Compound & Symmetry & Functional & Modulus of elasticity in tension [GPa] \\
\hline
Al$_2$Cr$_5$Se$_3$ & No. 167 & ML-r²SCAN+rVV10 & 72 \\
ZnGeF$_4$ & No. 156 & ML-r²SCAN & 35.5 \\
HfV26C27 & Fm-3m & ML-r²SCAN & 538 \\
Tb$_8$O$_9$Se$_3$ & No. 12 & ML-r²SCAN & 132 \\
Ba$_4$Zr$_6$AlSiP$_3$ & No. 31 & ML-r²SCAN & 68 \\
Cu2InS3 & Cc & ML-r²SCAN+rVV10 & 65 \\
MgZrWO$_6$ & No. 163 & ML-r²SCAN+U & 191 \\
C$_{11}$H$_{11}$VIO$_7$ & No. 2 & ML-r²SCAN+rVV10 & 19.2 \\
Y$_3$Zr$_3$PtAuZn & No. 119 & ML-r²SCAN & 97 \\
Rb2Np2Br3F9 & P3m1 & ML-r²SCAN+rVV10 & 23.4 \\
NaBa$_2$Sn$_3$O$_6$ & No. 8 & ML-r²SCAN & 85 \\
Mg47NiSn16O16 & Fmm2 & ML-r²SCAN & 109 \\